Estimated by a model fitted to DFT

## monoclinic ZrO2 (space group P21/c), complex of Cu substituting for Zr and Ta replacing a Zr atom
estimated HSE06 results
remark: shallow levels aren't counted
+1/0 thermodynamic level below the CBM: 4.42 eV

## rutile GeO2, Cu_Ge-Be_i complex
estimated HSE06 results
remark: shallow levels aren't counted
E_C − ε(0/-1): 2.25 eV

## α-SnO (space group P4/nmm), magnesium replacing a tin atom next to interstitial hydrogen
surrogate HSE06 results
remark: shallow levels aren't counted
E_C − ε(+1/-1): 0.44 eV

## monoclinic HfO2, As_O-Zr_Hf pair
ML-estimated HSE06 results
remark: shallow levels aren't counted
depth of the +5/+3 level below the CBM: 4 eV

## anatase TiO2, Zr on the Ti site beside substitutional Fe on the Ti sublattice
estimated HSE06 results
remark: shallow levels aren't counted
+2/+1 transition level relative to the CBM (downward): 3.05 eV

## alpha-quartz SiO2, complex of Li at a site normally held by Si and Fe on the Si sublattice at nearest-neighbour separation
ML-estimated HSE06 results
remark: shallow levels aren't counted
ε(0/-1) measured down from the conduction band edge: 5.53 eV

## CaF2 (space group Fm-3m), nitrogen on the fluorine site next to a Li_i interstitial
ML-predicted HSE06 results
remark: shallow levels aren't counted
0/-1 transition level relative to the CBM (downward): 4.9 eV

## zinc-blende GaP, iron on the gallium site paired with nitrogen substituting for phosphorus
ML-estimated HSE06 results
remark: shallow levels aren't counted
charge transition level (0/-1) below the conduction band minimum: 1.53 eV